Machine-learning estimates for known or invented materials (not calculations):

formula; functional; remark; average coordination number
a-Fe75Y6P19 (at.%); ML-DFT-r2SCAN; a learned potential made the glass; 12.1
melt-quenched amorphous Sr42Zr12N46 (at.%, ρ = 3.109 g/cm³); ML-r2SCAN+rVV10; "a learned potential made the glass; the potential biases the coordination"; 5.7
melt-quenched amorphous B51N49 (at.%, ρ = 2.795 g/cm³); ML-r2SCAN+rVV10; "a learned potential made the glass; the potential biases the coordination"; 3.3
melt-quenched amorphous W13Ge18Te44S25 (at.%); ML-r2SCAN+rVV10; a learned potential made the glass; 3.3
melt-quenched amorphous In48Ge11Sb41 (at.%); ML-r2SCAN+rVV10; a learned potential made the glass; 4.6
melt-quenched amorphous Ag29Sb55Te16 (at.%); ML-r2SCAN+rVV10; a learned potential made the glass; 4.7
a-Fe61Co23P16 (at.%); ML-DFT-r2SCAN; a learned potential made the glass; 12.4
a-Co61Ni19Zr17Pb3 (at.%); ML-DFT-r2SCAN; a learned potential made the glass; 12.2
amorphous As29Sb22Te21Se28; ML-r2SCAN+rVV10; a learned potential made the glass; 2.6
melt-quenched amorphous In42Ge23S35 (at.%); ML-r2SCAN+rVV10; a learned potential made the glass; 3.7
melt-quenched amorphous Bi24Sb26Se14S36 (at.%); ML-r2SCAN+rVV10; a learned potential made the glass; 3.0
melt-quenched amorphous W44B31N25 (at.%); ML-DFT-r2SCAN; a learned potential made the glass; 8.7
amorphous Si45B49H6 at 2.066 g/cm³; ML-r2SCAN+rVV10; "a learned potential made the glass; the potential biases the coordination"; 4.8
melt-quenched amorphous Y21Si12Se67 (at.%); ML-r2SCAN+rVV10; a learned potential made the glass; 3.7
melt-quenched amorphous As60S40; ML-r2SCAN+rVV10; a learned potential made the glass; 2.6
melt-quenched amorphous Ga25Ge24Se51 (at.%); ML-r2SCAN+rVV10; a learned potential made the glass; 3.2
amorphous Ge24Zn13Te63; ML-r2SCAN+rVV10; a learned potential made the glass; 3.0
a-Zr56W21Ta13B10 (at.%); ML-DFT-r2SCAN; a learned potential made the glass; 12.2
melt-quenched amorphous Zn17Se83 (at.%); ML-r2SCAN+rVV10; a learned potential made the glass; 2.5
melt-quenched amorphous Ge9As12S79 (at.%); ML-r2SCAN+rVV10; a learned potential made the glass; 2.3
a-Ni65Hf16Ta14Ti5 (at.%); ML-DFT-r2SCAN; a learned potential made the glass; 12.1
amorphous In12Sn6Ag82; ML-r2SCAN+rVV10; a learned potential made the glass; 9.5
a-Fe46Ni20Ga9B25 (at.%); ML-DFT-r2SCAN; a learned potential made the glass; 11.9
amorphous Se51S49; ML-r2SCAN+rVV10; a learned potential made the glass; 2.2
amorphous Sb22In5Se68Te5; ML-r2SCAN+rVV10; a learned potential made the glass; 2.6
melt-quenched amorphous Si54Te3Se43 (at.%); ML-r2SCAN+rVV10; a learned potential made the glass; 3.1
a-Cu84Ti16 (at.%); ML-DFT-r2SCAN; a learned potential made the glass; 12.2
melt-quenched amorphous K5C92H3 (at.%, ρ = 3.199 g/cm³); ML-r2SCAN+rVV10; "a learned potential made the glass; the potential biases the coordination"; 3.7
melt-quenched amorphous Sc21In20Te59 (at.%); ML-r2SCAN+rVV10; a learned potential made the glass; 4.1
a-Co80Ba6B14 (at.%); ML-DFT-r2SCAN; a learned potential made the glass; 11.7
a-Fe76Zr10B14 (at.%); ML-DFT-r2SCAN; a learned potential made the glass; 12.2
melt-quenched amorphous Ba47Ga10Ag3Se40 (at.%); ML-r2SCAN+rVV10; a learned potential made the glass; 5.8